Values estimated by a neural network:

Zr$_{3}$Sc$_{9}$Ag$_{4}$Sn$_{18}$ (space group Amm2) by ML-DFT (r2SCAN) -> optical reflectivity R at 650 nm 55.9 %
BaFe(CO$_{3}$)$_{2}$ (space group P$\bar{1}$) by ML-r2SCAN+U -> phonon zero-point energy E$_{ZP}$ 98 meV/atom
K$_{3}$WF$_{7}$ (space group Cm) by ML-hybrid DFT (HSE06) -> birefringence Δn 0.014
cubic barium zirconate (110) on top of monoclinic strontium metasilicate (10$\bar{1}$) by ML-r2SCAN+rVV10 with HSE06 band edges -> band offset CBM(film) − CBM(substrate) -0.73 eV
Ni$_{3}$(BO$_{3}$)(OH)$_{3}$ (space group P6$_{3}$/m) by ML-hybrid DFT (HSE06) -> electronic polarizability 11.3 Å³ per formula unit
CaCoZn (space group P4/nmm) by ML-DFT (r2SCAN) -> imaginary dielectric function ε$_{2}$ (interband only) at 3 eV 8.4
Tl3PuS3 (space group P21/m), at 300 K by ML-r2SCAN+rVV10 -> lattice thermal conductivity (k$_{L}$) 0.60 W/(m·K)
La$_{4}$Al$_{8}$AgIr$_{6}$Pt (space group P$\bar{4}$m2) by ML-DFT (r2SCAN) -> electronic density of states at the Fermi level N(E$_{F}$) 0.547 per eV per atom